Calculated results with some random noise added

quartz (SiO2) (space group P3221), N on O's site next to Zr on Si's site by approximate HSE06 → binding energy of the pair in charge state -1 -0.59 eV
Rh (space group Fm-3m), Ti migration by the vacancy mechanism, fcc, on Rh's site, paired with a vacancy of Rh by approximate r2SCAN → hopping barrier for long-range diffusion (in all three dimensions) 1.82 eV